# ML estimates for known or invented materials

According to ML-r2SCAN, KCuO2Br in Cmcm, No. 63 has a hole mass of 2.1 m_e.
At the ML-r2SCAN+rVV10 level, a neutral In vacancy in In4AlP5 in I-4 (In-rich) shows a formation energy of 4.6 eV.
At the ML-r2SCAN+rVV10 level, Fm-3m Mg2Sn(110) on Fm-3m LaP(100) (remark: this method failed a lab check) shows a work of separation of 0.9 J/m².
At the ML-r2SCAN level, amorphous P55In26As19 oxide (remark: a learned potential made the glass) shows a static dielectric constant of 7.3.